# Estimates from a network trained on simulations (not first-principles results)

We ran an ML model of a dielectric-dependent hybrid + SOC on the SrSnO3/LaScO3 interface, (001) orientation, at the in-plane lattice constant of Sr0.5Pb0.5Zr0.25Ge0.75O3 (remark: this method failed a lab check) and found that its conduction band discontinuity ΔE_c (positive if higher in LaScO3) is 2.4 eV.
We ran ML-r2SCAN+rVV10 on orthorhombic Pu3 S8 Tl4 Zr1 (Cmcm, no. 63) and found that its predicted E_gap is 0.0 eV.
We ran an ML model of a dielectric-dependent hybrid + SOC on the β-Ga1.5In0.5O3/β-Ga1.75In0.25O3 interface, (001) orientation, at the in-plane lattice constant of β-Ga2O3 (remark: this method failed a lab check) and found that its valence band discontinuity ΔE_v (positive if higher in β-In0.5Ga1.5O3) is 0.1 eV.
We ran ML-DD-RSH-CAM on Be on B's site in BN (P63/mmc) (remark: further charges may be stable) and found that its (0/-) charge transition level above the VBM is 1.6 eV.
We ran ML-r2SCAN with hybrid band edges on amorphous Sc0.6Ta0.4O1.63N0.18 on Si3Ge (remark: a learned potential made the glass; this method failed a lab check) and found that its electron injection barrier is 1.2 eV.
We ran ML-r2SCAN+rVV10 on a (110)-oriented surface of cubic In1 P1 Ti2 (Fm-3m, no. 225) and found that its WF is 4.1 eV.
When the GaSb0.25As0.75/Zn0.4375Hg0.5625Se interface, (001) orientation, at the in-plane lattice constant of Al0.875Ga0.125As is calculated with ML-HSE06 + SOC (remark: this method failed a lab check), the conduction band discontinuity ΔE_c (positive if higher in Hg0.5625Zn0.4375Se) is -0.9 eV.
We ran ML-PBEsol on Co21Ti2B6 (Fm-3m) and found that its bulk resistivity at room temperature is 58 uOhm cm.
When triclinic S12 Si3 Sn1 Te8 (P1, no. 1) is calculated with an ML model of an optimally tuned hybrid with spin-orbit coupling, the predicted E_gap is 1.4 eV.
We ran ML-r2SCAN on a (001)-oriented surface of monoclinic N1 O2 Ta1 Ti2 (Pm, no. 6) and found that its γ_surf is 1.8 J m-2.
When a (010)-oriented surface of monoclinic O8 Si3 Zr1 (P2/c, no. 13) is calculated with ML-r2SCAN, the γ_surf is 1.1 J m-2.
When YInO3 (Ibca) is calculated with ML-r2SCAN, the average linear thermal expansion coefficient at room temperature is 6 ppm/°C.
When rhombohedral N1 Pt1 Sr1 (R-3m, no. 166) is calculated with ML-r2SCAN, the formation energy is -0.7 eV atom⁻¹.
We ran ML-r2SCAN on amorphous W0.95Ca0.05O0.94N1.3 (remark: a learned potential made the glass) and found that its static relative permittivity ε_r is 19.
When orthorhombic Ge1 O48 Pb7 Pt24 (Cmm2, no. 35) is calculated with ML-HSE06, the predicted E_gap is 0.9 eV.
When triclinic Mo2 N7 Sr5 (P-1, no. 2) is calculated with ML-r2SCAN, the m_h* is 9 m_0.
We ran ML-r2SCANh on YSnSe2 (R-3m) and found that its predicted E_gap is 0.0 eV.
We ran ML-r2SCAN+rVV10 on orthorhombic Cl1 F2 Ho1 (Pnma, no. 62) (at 300 K) and found that its isotopically pure κ_ph is 3.1 W/(m·K).
We ran ML-r2SCAN with HSE06 band edges on β-Ga2O3(-201) covered by Hf2Pd (remark: this method failed a lab check) and found that its E_c − E_F at the interface is -0.3 eV.
We ran ML-r2SCAN+U on Nb and N on each other's sites in TiNbO3N (C2/m) (charge: 0) and found that its formation energy of a close antisite pair is 5.7 eV.
We ran ML-HSE06 + SOC on the CdS/Ga0.875Al0.125P interface, (001) orientation, at the in-plane lattice constant of GaAs (remark: this method failed a lab check) and found that its conduction band discontinuity ΔE_c (positive if higher in Al0.125Ga0.875P) is 0.7 eV.
We ran ML-r2SCAN on the (107) surface of Li2Be4SiP2 (I4/mmm) and found that its ionization potential (IP) is 3.6 eV.
We ran ML-r2SCAN, quasi-harmonic to first order on monoclinic Al1 La2 Mg3 Ni2 (Cm, no. 8) and found that its direction-averaged linear expansion coefficient α_L(300 K) computed with the r2SCAN functional is 14 ppm/°C.
We ran ML-r2SCAN+rVV10 on tetragonal C12H20S6 (I4_1/a, no. 88) and found that its electron band mass is 3 m_0.